Formula	Space group	Case	Theory	Defect formation energy [eV]
C8Te7Se	R3m	neutral Te vacancy, Te-rich	ML-r2SCAN+rVV10	1.31
CaRe2O8	P-3m1	neutral O vacancy, O-rich	ML-DFT (r2SCAN)	4.28
HgSiSe2	#62	neutral Hg vacancy defect, Hg-rich limit	ML-r2SCAN+rVV10	0.72
Ti3C4	#128	neutral Ti vacancy defect, Ti-rich limit	ML-DFT (r2SCAN)	5.05
Rb3Sc2As3Se	#62	neutral Sc vacancy defect, Sc-rich limit	ML-r2SCAN+rVV10	4.69
LiCd2GaSe4	I-42m	neutral Se vacancy, Se-rich	ML-r2SCAN+rVV10	2.94
CaMgTeSe	P63mc	neutral Se vacancy, Se-rich	ML-DFT (r2SCAN)	4.74
Zr5Te3P	#193	neutral Zr vacancy defect, Zr-rich limit	ML-DFT (r2SCAN)	1.05
NiIr2O6	#136	neutral O vacancy defect, O-rich limit	ML-DFT (r2SCAN)	3.11
LaRh3Ga2	#191	neutral Ga vacancy defect, Ga-rich limit	ML-DFT (r2SCAN)	2.42
VLaPt2	P4/mmm	neutral La vacancy, La-rich	ML-DFT (r2SCAN)	2.75
Ra5Nb2O9(O2)	#15	neutral O vacancy defect, O-rich limit	ML-DFT (r2SCAN)	0.99
SrCuO2	#123	neutral O vacancy defect, O-rich limit	ML-DFT (r2SCAN)	2.33
HgBe3O4	I-4m2	neutral Be vacancy, Be-rich	ML-DFT (r2SCAN)	7.57
Be2SnSiP4	#82	neutral P vacancy defect, P-rich limit	ML-DFT (r2SCAN)	2.60
Cu4PSe4I	#82	neutral I vacancy defect, I-rich limit	ML-r2SCAN+rVV10	1.91
BaP	P-62m	neutral P vacancy, P-rich	ML-r2SCAN+rVV10	2.13
Pr3AsS3	R3c	neutral S vacancy, S-rich	ML-DFT (r2SCAN)	4.27
Y2Sb	#139	neutral Y vacancy defect, Y-rich limit	ML-r2SCAN+rVV10	0.81
LaPdHg	P-62m	neutral Pd vacancy, Pd-rich	ML-DFT (r2SCAN)	1.36
AlRu2O6	#150	neutral O vacancy defect, O-rich limit	ML-DFT (r2SCAN)	3.70
In7Ga7Se10S10	P2	neutral S vacancy, S-rich	ML-r2SCAN+rVV10	1.80
C12H32N2O9	#5	neutral O vacancy defect, O-rich limit	ML-r2SCAN+rVV10	3.00
ScNi2Si	#62	neutral Sc vacancy defect, Sc-rich limit	ML-DFT (r2SCAN)	3.65